ML estimates for known or invented materials (not simulated directly)

ML-DFT-r2SCAN predicts that Ni3Ir2In3 [Cmmm] has a minimum unscreened plasma energy over polarizations of 3.1 eV.
ML-DFT-r2SCAN gives SrInF6 [P-1] (at 300 K) a lattice thermal conductivity at a grain size of 100 nm of 1.5 W m-1 K-1.
ML-DFT-r2SCAN gives BaAgCu2 [R-3m] a D(E_F) of 0.41 per eV per atom.
ML-DFT-r2SCAN predicts that Cu6AuRh [P-6m2] has a lowest volume plasmon energy E_p of 12 eV.
ML-DFT-r2SCAN predicts that Ba2Ca2La2Cu6O13 [Fmm2] has a magnetic ordering temperature in the mean-field approximation of 380 K.
ML-DFT-HSE06 predicts that CaSb2O6 [P-31m] has a n_max − n_min of 0.17.
ML-r²SCAN+rVV10 gives AgAl5Te8 [R3] (temp. 300 K) a 4ph percentage of the scattering rate of heat-carrying modes of 12.
ML-DFT-r2SCAN predicts that LaIr2In7 [I4/mmm] has a small-sphere absorption in water over the 400–700 nm range of 19 μm²/μm³.
ML-r²SCAN+rVV10 shifted to the HSE06 gap predicts that Cs5FrBr6 [C2/m] has a linear absorption coefficient (direct transitions, 589 nm) of 0 per μm.
ML-DFT-r2SCAN gives CuInTiS4 [Imma] an effective LO phonon energy ħω_LO of 30 meV.
ML-r²SCAN+U predicts that Sr2SiGe3O10 [P6_322] has a tensile modulus of 137 GPa.
ML-DFT-r2SCAN gives Lu6Zn5 [Immm] a total magnetic moment per atom of 0.00 μB/atom.